Surrogate-model predictions for materials that may not exist (not calculations):

| crystal | symmetry | method | predicted band gap Eg [eV] |
|---|---|---|---|
| Na2Li2O3 | P3m1, no. 156 | ML-HSE06 | 3.6 |
| ordered Cs0.25Li0.75Cl | Cmcm, no. 63 | ML-HSE06 | 6.9 |
| Zn7InTe4Se6 | P32, no. 145 | ML-DD-RSH-CAM with spin-orbit coupling | 1.1 |
| In2Al2Si11C11O6 | P3m1 | ML-HSE06 | 2.3 |
| CaCdZn2Te4 | I-42m, no. 121 | ML-HSE06 with spin-orbit coupling | 2.0 |
| La2VAgCr2O2 | P-4m2 | ML-HSE06 | 0.0 |
| TiFe3Mo2O12 | P63/mmc, no. 194 | ML-HSE06 | 0.9 |
| BaNi2TeO6 | R3 | ML-HSE06 | 3.7 |
| Ba3MoO3 | P63/m, no. 176 | ML-HSE06 | 0.0 |
| Na3(H2MoO4)(HMoO4)3 | P1, no. 1 | ML-HSE06 | 4.8 |
| C3H4KN3OS3 | P-1 | ML-HSE06 | 3.2 |
| Ba2CuTa3O10 | P4/mmm, no. 123 | ML-HSE06 | 1.8 |
| Mg4NiZn | I4/mcm, no. 140 | ML-HSE06 | 0.0 |
| KIn(C2O4)2·4H2O | I41/a | ML-HSE06 | 5.4 |
| RbInZnF6 | Pnma, no. 62 | ML-PBE0 | 6.8 |
| Rb2ZnSnO4 | I-4, no. 82 | ML-HSE06 | 3.5 |